| Compound | Space group | System | Functional | Remark | Result |
|---|---|---|---|---|---|
| melt-quenched amorphous GaGeSe (atomic ratio Ga:Ge:Se = 7:39:54) | - | - | ML-r2SCAN+D3 | a learned potential made the glass | estimated bandgap without tail states 1.62 eV |
| Sr5Si3/GaN(000-1) | - | - | ML-r2SCAN with HSE06 band edges | this method failed a lab check | ΦBn 1.44 eV |
| SrAl2Si6Te2S12 | P63/mmc | - | ML-r2SCAN+rVV10 | - | me* 0.75 m_e |
| (110) tetragonal Zn6NiSn2SbPt2 surface | #139 | - | ML-r2SCAN | - | E_ads(F) from r2SCAN -0.86 eV |
| cubic NaBiTeSe | #216 | - | ML-GW (G₀W₀@r2SCAN) | - | estimated band-gap energy 1.69 eV |
| Y2Ni2Mg3 | C2/m | - | ML-r2SCAN | - | ωp 3.80 eV |
| rhombohedral Bi3InO6 | #148 | nitrogen on the oxygen site, in the growth environment that most promotes this defect | ML-r2SCAN with HSE06 band edges | further charges may be stable | formation energy with the Fermi level at midgap 2.54 eV |
| monoclinic Ba2CdO2I2 | #12 | - | ML-HSEsol | - | estimated band-gap energy 4.31 eV |
| AsPPbSe3S3 | Fdd2 | - | ML-HSE06 | - | estimated band-gap energy 2.39 eV |
| rhombohedral Mn3PdF8 | #148 | - | ML-r2SCAN, quasi-harmonic to first order | - | r²SCAN orientation-averaged coefficient of linear thermal expansion at 300 K 11.0 ppm/°C |
| tetragonal LiGa3P2S2 | #115 | - | ML-r2SCAN | - | estimated band-gap energy 2.14 eV |
| Re(0001) on Sr-ended SrZrO3(101) (orthorhombic perovskite structure) | - | - | ML-r2SCAN+rVV10 with HSE06 band edges | - | ΦBn 1.68 eV |